Within ML-r²SCAN+rVV10, Fm-3m Cu (100) covered by P6/mmm YSi2 (11-20), lattice match 2 (remark: this method failed a lab check) is found to have an ideal work of separation of 2.43 J/m^2.